Crystal  Method  Remark  Electron injection barrier [eV]
a-Nb0.8Pr0.2O2.3/Ga2AsP gate stack  ML-r²SCAN with hybrid band edges  a learned potential made the glass; this method failed a lab check; 4f levels left out  0.4
a-Sc0.8B0.2O1.5/Si gate stack  ML-r²SCAN with hybrid band edges  a learned potential made the glass; this method failed a lab check  1.8
a-Sc2Ca2O5/GaAs gate stack  ML-r²SCAN with hybrid band edges  a learned potential made the glass; this method failed a lab check  1.9
amorphous Hf0.9La0.1O1.95 on Ge  ML-r²SCAN with hybrid band edges  a learned potential made the glass; this method failed a lab check  2.7
a-Ge0.8Ta0.2O2.1/GaN gate stack  ML-r²SCAN with hybrid band edges  a learned potential made the glass; this method failed a lab check  1.3
a-Zr0.8Sc0.2O1.9/MoTe2 monolayer gate stack  ML-r²SCAN with hybrid band edges  a learned potential made the glass; this method failed a lab check  1.5
a-Ta0.9Hf0.1O2.45/SiGe gate stack  ML-r²SCAN with hybrid band edges  a learned potential made the glass; this method failed a lab check  1.0
amorphous Tm2O3 on Si  ML-r²SCAN with hybrid band edges  a learned potential made the glass; this method failed a lab check; 4f levels left out  1.6
a-Ho0.8Sn0.2O1.6/3C-SiC gate stack  ML-r²SCAN with hybrid band edges  a learned potential made the glass; this method failed a lab check; 4f levels left out  1.8
a-Dy2O3/WSe2 monolayer gate stack  ML-r²SCAN with hybrid band edges  a learned potential made the glass; this method failed a lab check; 4f levels left out  2.5
a-Si0.7V0.3O1.84N0.2/Ga2AsSb gate stack  ML-r²SCAN with hybrid band edges  a learned potential made the glass; this method failed a lab check  2.2
a-Si2Tb2O7/GaN gate stack  ML-r²SCAN with hybrid band edges  a learned potential made the glass; this method failed a lab check; 4f levels left out  2.8
a-Ca0.6La0.4O1.2/MoS2 monolayer gate stack  ML-r²SCAN with hybrid band edges  a learned potential made the glass; this method failed a lab check  3.4
a-B0.7Y0.3O0.91N0.39/InP gate stack  ML-r²SCAN with hybrid band edges  a learned potential made the glass; this method failed a lab check  3.4
a-Al0.9In0.1O1.29N0.14/Ga2AsP gate stack  ML-r²SCAN with hybrid band edges  a learned potential made the glass; this method failed a lab check  0.8
a-Ho0.9Ga0.1O1.5/SiGe3 gate stack  ML-r²SCAN with hybrid band edges  a learned potential made the glass; this method failed a lab check; 4f levels left out  2.1
a-Si0.8Ga0.2O1.38N0.35/GaN gate stack  ML-r²SCAN with hybrid band edges  a learned potential made the glass; this method failed a lab check  2.9
a-Be0.8Hf0.2O1.2/GaN gate stack  ML-r²SCAN with hybrid band edges  a learned potential made the glass; this method failed a lab check  2.6
a-Ti0.9N0.1O2.05/InAlAs2 gate stack  ML-r²SCAN with hybrid band edges  a learned potential made the glass; this method failed a lab check  0.4
a-Al0.5Hf0.5O0.7N0.7/Si gate stack  ML-r²SCAN with hybrid band edges  a learned potential made the glass; this method failed a lab check  0.9
a-HfMgO3/InGaP2 gate stack  ML-r²SCAN with hybrid band edges  a learned potential made the glass; this method failed a lab check  2.0
a-Ta0.6Ge0.4O2.3/Si gate stack  ML-r²SCAN with hybrid band edges  a learned potential made the glass; this method failed a lab check  0.9
a-Si0.8Zn0.2O1.8/GaN gate stack  ML-r²SCAN with hybrid band edges  a learned potential made the glass; this method failed a lab check  3.0
a-Sc0.6Mn0.4O1.3/GaN gate stack  ML-r²SCAN with hybrid band edges  a learned potential made the glass; this method failed a lab check  1.2
a-Ta0.6La0.4O2.1/GaN gate stack  ML-r²SCAN with hybrid band edges  a learned potential made the glass; this method failed a lab check  1.7
a-ErNbO4/WS2 monolayer gate stack  ML-r²SCAN with hybrid band edges  a learned potential made the glass; this method failed a lab check; 4f levels left out  1.1
a-Nb0.6Ga0.4O2.1/SiGe gate stack  ML-r²SCAN with hybrid band edges  a learned potential made the glass; this method failed a lab check  0.7
a-Hf0.9Sn0.1O1.38N0.35/SiGe gate stack  ML-r²SCAN with hybrid band edges  a learned potential made the glass; this method failed a lab check  1.3
amorphous La2Zr2O7 on InGaAs2  ML-r²SCAN with hybrid band edges  a learned potential made the glass; this method failed a lab check  2.7
a-Al0.8P0.2O1.5/GaN gate stack  ML-r²SCAN with hybrid band edges  a learned potential made the glass; this method failed a lab check  3.3
amorphous Ti0.6Lu0.4O1.8 on Si3Ge  ML-r²SCAN with hybrid band edges  a learned potential made the glass; this method failed a lab check  0.8
a-Nb0.6Zr0.4O2.3/GaN gate stack  ML-r²SCAN with hybrid band edges  a learned potential made the glass; this method failed a lab check  0.9